{"compound": "Sr2SiO4", "space_group": "No. 139", "system": "native oxygen interstitial (O(i))", "method": "ML-HSE06", "remark": "further charges may be stable", "transition level ε(+/0) measured from the VBM [eV]": 0.47}
{"compound": "Pb4ZrGe3O12", "space_group": "No. 107", "system": "germanium–zirconium anti-site defect pair, charge: 0", "method": "ML-r2SCAN", "swap energy ΔE_swap for two nearby atoms [eV]": 0.31}
{"compound": "YRuRhSn", "space_group": "No. 216", "method": "ML-r2SCAN", "shear modulus [GPa]": 76}
{"compound": "InRu2O6", "space_group": "No. 164", "system": "neutral oxygen vacancy (V(O)), O-rich regime", "method": "ML-r2SCAN", "energy of formation [eV]": 3.09}
{"compound": "Ga5As2Te4 (2L)", "method": "ML-r²SCAN+rVV10", "remark": "this method failed a lab check", "work of adhesion [J/m²]": 0.286}
{"compound": "glassy Si0.75B0.18W0.07O1.98", "method": "ML-r²SCAN+rVV10", "remark": "a learned potential made the glass", "Young's modulus E [GPa]": 52.6}
{"compound": "Be2C", "space_group": "Fm-3m", "system": "Li on Be's site, in the growth that favours it most", "method": "ML-r²SCAN with HSE06 band edges", "remark": "further charges may be stable", "ΔH_f (E_F = E_VBM + E_g/2) [eV]": 0.37}
{"compound": "Ba3SrV2In2O12", "space_group": "No. 2", "method": "ML-r²SCAN+rVV10", "ΔE_f [eV per atom]": -2.81}
{"compound": "Tl3PbZrTe4Cl", "space_group": "P21/c", "method": "ML-r²SCAN+rVV10", "κ_L (avg., isotopically pure, 300 K, r2SCAN-BTE) [W m⁻¹ K⁻¹]": 0.42}
{"compound": "trigonal Ti2O(01-11) contact to orthorhombic Bi2TeO6(110)", "method": "ML-r²SCAN+rVV10 with HSE06 band edges", "remark": "this method failed a lab check", "electron Schottky barrier [eV]": 0.11}
{"compound": "orthorhombic BeSiN2(010)/cubic GaAs(110) heterointerface", "method": "ML-r²SCAN+rVV10 with HSE06 band edges", "valence-band offset (film minus the substrate) [eV]": -2.43}
{"compound": "In0.125Al0.875As0.75P0.25/Zn0.8125Cd0.125Mg0.0625S0.125Se0.875, (001) orientation, at the in-plane lattice constant of GaAs", "method": "ML-HSE06+SOC", "remark": "this method failed a lab check", "conduction-band offset (second layer minus the first layer) [eV]": -0.21}
{"compound": "P42/mnm MgF2(100) on Pnma YCuS2(100)", "method": "ML-r²SCAN+rVV10 with HSE06 band edges", "valence-band offset (film minus the substrate) [eV]": -5.52}
{"compound": "NiCl2·4H2O", "space_group": "P21/c", "method": "ML-HSE06", "predicted energy band gap [eV]": 5.50}
{"compound": "CaSn0.75Ti0.25O3/PbZr0.5Ti0.5O3 on PrScO3(001)", "method": "an ML model of a dielectric-dependent hybrid+SOC", "remark": "this method failed a lab check", "conduction-band offset (second layer minus the first layer) [eV]": -0.49}
{"compound": "P42/mnm TiO2(110) on P63/m Ge3N4(11-20)", "method": "ML-r²SCAN+rVV10 with HSE06 band edges", "valence-band offset (film minus the substrate) [eV]": -0.77}
{"compound": "(010)-oriented AcHf9ZrNO17 surface", "space_group": "No. 33", "system": "from the bulk band edges", "method": "ML-r2SCAN", "ionization potential (IP) [eV]": 3.39}
{"compound": "GaP0.0625As0.9375/AlAs, (110) orientation, at the in-plane lattice constant of GaAs", "method": "ML-HSE06+SOC", "remark": "this method failed a lab check", "conduction-band offset (second layer minus the first layer) [eV]": 0.06}
{"compound": "Ca7GdMnNb15O48", "space_group": "No. 1", "system": "neutral oxygen vacancy (V(O)), O-rich regime", "method": "ML-r2SCAN", "energy of formation [eV]": 2.77}
{"compound": "(001)-oriented CdAl4As4Se surface", "space_group": "No. 44", "system": "from the bulk band edges", "method": "ML-r²SCAN+rVV10", "ionization potential (IP) [eV]": 5.13}
{"compound": "Ba4BiGaO8", "space_group": "Cmmm", "method": "ML-HSE06", "clamped-ion dielectric permittivity ε(∞)": 4.12}
{"compound": "Ca2Si3O8", "space_group": "P21/c", "system": "at 300 K", "method": "ML-r2SCAN", "isotope-pure lattice thermal conductivity (LTC) [W m⁻¹ K⁻¹]": 2.51}
{"compound": "amorphous Si79Li13Al8 oxide", "method": "ML-r²SCAN with HSE06's shift", "remark": "a learned potential made the glass; this method failed a lab check", "predicted Tauc-plot optical bandgap [eV]": 7.25}
{"compound": "NaSbO3/PbTi0.75Hf0.25O3, (001) orientation, at the in-plane lattice constant of Ba0.5Pb0.5Hf0.25Sn0.75O3", "method": "an ML model of a dielectric-dependent hybrid+SOC", "remark": "this method failed a lab check", "valence-band offset (first layer minus the second layer) [eV]": -1.29}